Rough figures, taken from calculations and perturbed at random

Crystal; Space group; Case; Functional; Migration barrier in all three dimensions [eV]
Al2O3; R-3c, no. 167; As_i migration, corundum, -1 charge state; approximate HSE06; 1.7